Calculated results with some random noise added

{"formula": "Ge", "case": "substitutional Sn paired with substitutional Al", "xc": "approximate HSE06 hybrid DFT", "association energy for E_F at midgap (positive = bound) [eV]": -0.13}
{"formula": "GaAs", "case": "As-site O paired with Ga-site Mg", "xc": "approximate HSE06 hybrid DFT", "association energy for Mg_Ga (q = -1) + O_As (q = +1) ⇌ (Mg_Ga-O_As) (q = 0) (positive = bound) [eV]": 1.27}
{"formula": "α-Al2O3", "sg": "R-3c", "case": "C on O's site next to C on O's site", "xc": "approximate HSE06 hybrid DFT", "remark": "C_O–C_O(-4) may not be converged; a level of C_O–C_O may be missing", "association energy for C_O (q = -2) + C_O (q = -2) ⇌ (C_O-C_O) (q = -4) (positive = bound) [eV]": -0.07}
{"formula": "monoclinic HfO₂", "case": "O vacancy defect paired with O-site S", "xc": "approximate HSE06 hybrid DFT", "remark": "a level of S_O–v_O may be missing", "association energy for neutral pair from neutral constituents (positive = bound) [eV]": 0.21}
{"formula": "GaN", "case": "Ga-site Li paired with Ga-site B", "xc": "approximate HSE06 hybrid DFT", "remark": "the host may rearrange around B_Ga–Li_Ga(+2)", "association energy for B_Ga (q = +1) + Li_Ga (q = +1) ⇌ (B_Ga-Li_Ga) (q = +2) (positive = bound) [eV]": 1}
{"formula": "cassiterite (SnO₂)", "case": "O-site F paired with O-site F", "xc": "approximate HSE06 hybrid DFT", "association energy for neutral pair from neutral constituents (positive = bound) [eV]": -0.58}
{"formula": "hexagonal La₂O₃", "case": "O vacancy defect paired with La-site Sr", "xc": "approximate HSE06 hybrid DFT", "association energy for neutral pair from neutral constituents (positive = bound) [eV]": 3.74}
{"formula": "α-SnO", "case": "Sn-site Y paired with Sn-site Na", "xc": "approximate HSE06 hybrid DFT", "association energy for E_F at the VBM (positive = bound) [eV]": 0.15}